Surrogate-model predictions

Q: What does surrogate HSE06 give for a pair made of a Bi dopant on a Si site and a Cl dopant on a C site in 4H-CSi in #186 (remark: shallow levels aren't counted)?
A: The (2+/4+) transition level above the valence band is 0.58 eV.

Task: estimate the estimated HSE06 result for a pair made of a Si dopant on an O site and a Ta dopant on a Hf site in ferroelectric orthorhombic HfO2 (remark: shallow levels aren't counted).
Answer: (2-/-) double acceptor level above the valence band 5.19 eV